Machine-learning estimates (not calculations):

K3P(10-10) [P6_3/mmc] on a MgO2H2(0001) [P-3m1] substrate, fit 2; ML-r2SCAN+rVV10 (remark: this method failed a lab check); separation work: 0.32 J m-2
Zr5TaSb2 [I4/mcm]; ML-r²SCAN; free-carrier plasma frequency: 2.59 eV
InAs0.9375Sb0.0625/InAs0.5Sb0.5 on InP0.8125Sb0.1875(001); ML-HSE06 + SOC (remark: this method failed a lab check); electron barrier from InAs0.9375Sb0.0625 into InAs0.5Sb0.5: 0.31 eV
NaCu2VO4 [Ama2]; ML-r²SCAN; r2SCAN-calculated ε_inf: 4.68
Ba5B4O10F2 [C2/c], (001) surface, from the bulk band edges; ML-HSE06; valence band maximum below the vacuum level: 5.79 eV
(ClO2)Sc4Ge4OF27 [P1]; ML-HSE06; predicted band gap: 3.79 eV
NpPt2Pb2WO12 [P-4m2]; ML-r²SCAN; modulus of rigidity: 59 GPa
BaHgZnF6 [P312]; ML-r²SCAN; hole mass: 9.5 m₀